# Surrogate-model predictions for materials that may not exist

With ML-r²SCAN with hybrid band edges, we obtain for a film of Ba2Y2O5 on InAs (remark: a learned potential made the glass; this method failed a lab check) an electron barrier of 2.78 eV.

With ML-r²SCAN with hybrid band edges, we obtain for a film of Zr0.8B0.2O1.63N0.18 on 1L WSe2 (remark: a learned potential made the glass; this method failed a lab check) an electron barrier of 0.99 eV.